Neural-network predictions for materials that may not exist (not calculations)

ML-DFT (r2SCAN) run on Sr3Ni2Zn4 in C2/m finished: ε2 at 1.25 eV excluding the intraband (Drude) term = 20.5
ML-DFT (r2SCAN) run on Ca3LaAlSn8 in Immm finished: ε2 at 1.25 eV excluding the intraband (Drude) term = 29.9
ML-DFT (r2SCAN) run on HfRh5Pt in P4/mmm finished: ε2 at 1.25 eV excluding the intraband (Drude) term = 48.6
ML-DFT (r2SCAN) run on Ru2HfIr in I-4m2 finished: ε2 at 1.25 eV excluding the intraband (Drude) term = 43.6
ML-DFT (r2SCAN) run on Ti4FeYS2 in P-6m2 finished: ε2 at 1.25 eV excluding the intraband (Drude) term = 30.6
ML-r²SCAN+rVV10 run on Ta6AlSn3Te13 in P-1 finished: ε2 at 1.25 eV excluding the intraband (Drude) term = 8.4
ML-DFT (r2SCAN) run on WHf5 in Fmm2 finished: ε2 at 1.25 eV excluding the intraband (Drude) term = 28.3
ML-DFT (r2SCAN) run on Y3Pt3Ge2As in P-62m finished: ε2 at 1.25 eV excluding the intraband (Drude) term = 18.5
ML-DFT (r2SCAN) run on Hf6Ti5Nb in Immm finished: ε2 at 1.25 eV excluding the intraband (Drude) term = 33.6
ML-DFT (r2SCAN) run on La8MoGa2 in C2/m finished: ε2 at 1.25 eV excluding the intraband (Drude) term = 40.9
ML-DFT (r2SCAN) run on Mg14NbBi in P-6m2 finished: ε2 at 1.25 eV excluding the intraband (Drude) term = 48.4
ML-DFT (r2SCAN) run on Sc3Rh5 in Cmcm finished: ε2 at 1.25 eV excluding the intraband (Drude) term = 36.6
ML-DFT (r2SCAN) run on U2Ru3Zn in P63/mmc finished: ε2 at 1.25 eV excluding the intraband (Drude) term = 51.4
ML-DFT (r2SCAN) run on TiTcCo in Imma finished: ε2 at 1.25 eV excluding the intraband (Drude) term = 48.1
ML-DFT (r2SCAN) run on CoGa2Al6 in Immm finished: ε2 at 1.25 eV excluding the intraband (Drude) term = 12.1
ML-DFT (r2SCAN) run on HfBa2Cu in P4mm finished: ε2 at 1.25 eV excluding the intraband (Drude) term = 23.0
ML-DFT (r2SCAN) run on MnRu in Pmma finished: ε2 at 1.25 eV excluding the intraband (Drude) term = 43.8
ML-DFT (r2SCAN) run on RaBa4Nb2O9 in P63/mmc finished: ε2 at 1.25 eV excluding the intraband (Drude) term = 2.45
ML-DFT (r2SCAN) run on TiRh4Si2 in P42/mnm finished: ε2 at 1.25 eV excluding the intraband (Drude) term = 35.8
ML-DFT (r2SCAN) run on YAg4 in I4/m finished: ε2 at 1.25 eV excluding the intraband (Drude) term = 32.0
ML-r²SCAN+rVV10 run on La3ZrSb5 in P63/mcm finished: ε2 at 1.25 eV excluding the intraband (Drude) term = 15.6
ML-DFT (r2SCAN) run on ScZn5Cu2 in I4/mmm finished: ε2 at 1.25 eV excluding the intraband (Drude) term = 34.4
ML-DFT (r2SCAN) run on Ba5Yb3MgMn4Pd4 in P4/mmm finished: ε2 at 1.25 eV excluding the intraband (Drude) term = 23.7
ML-DFT (r2SCAN) run on Ir3Fe2Mn in P-3m1 finished: ε2 at 1.25 eV excluding the intraband (Drude) term = 39.0
ML-DFT (r2SCAN) run on LaCu2Al3 in P6/mmm finished: ε2 at 1.25 eV excluding the intraband (Drude) term = 33.1
ML-DFT (r2SCAN) run on V5W4 in P-3m1 finished: ε2 at 1.25 eV excluding the intraband (Drude) term = 25.8
ML-DFT (r2SCAN) run on Mg4ZnGe7 in P21/c finished: ε2 at 1.25 eV excluding the intraband (Drude) term = 25.4
ML-DFT (r2SCAN) run on Ni6GaSn in P-6m2 finished: ε2 at 1.25 eV excluding the intraband (Drude) term = 44.0
ML-r²SCAN+rVV10 run on BaSn2P2 in R-3m finished: ε2 at 1.25 eV excluding the intraband (Drude) term = 8.6
ML-DFT (r2SCAN) run on WSc2P3 in Pmc21 finished: ε2 at 1.25 eV excluding the intraband (Drude) term = 17.9
ML-DFT (r2SCAN) run on Au4InCuAs2 in C2/m finished: ε2 at 1.25 eV excluding the intraband (Drude) term = 35.9
ML-DFT (r2SCAN) run on MgZn4In in F-43m finished: ε2 at 1.25 eV excluding the intraband (Drude) term = 56.4